Surrogate-model predictions

Q: What does ML-estimated r²SCAN+rVV10 give for the Au(111)–ilmenite-structured MgTiO3(0001) interface (remark: this method failed a lab check: a work of adhesion's change between two substrates)?
A: The work of separation (WoS) is 0.76 J/m2.

Task: estimate the ML-estimated r²SCAN+rVV10 result for hexagonal BaAg5(11-21)/cubic LuRh2(100).
Answer: work of interfacial separation 2.57 J/m2

Q: What does ML-estimated r²SCAN+rVV10 give for α-Pa(110)/orthorhombic Hf3AlN(001)?
A: The work of interfacial separation is 3.69 J/m2.

Q: What does ML-estimated r²SCAN+rVV10 give for orthorhombic Ni3B(011)/tetragonal Ba3SiO5(112) (remark: this method failed a lab check: work of separation)?
A: The work of interfacial separation is 1.11 J/m2.

Q: What does ML-estimated r²SCAN+rVV10 give for rhombohedral Ga2O3(0001)/chalcopyrite CuBS2(103)?
A: The work of interfacial separation is 0.85 J/m2.

Q: What does ML-estimated r²SCAN+rVV10 give for tetragonal Nb3B2(100)/fcc Au(100)?
A: The work of interfacial separation is 3.62 J/m2.

Task: estimate the ML-estimated r²SCAN+rVV10 result for P42/mnm RuO2(110) on Cmcm YSi(010).
Answer: work of interfacial separation 3.31 J/m2

Q: What does ML-estimated r²SCAN+rVV10 give for β-Mo2N(001)/L12 ThRh3(111)?
A: The work of interfacial separation is 3.27 J/m2.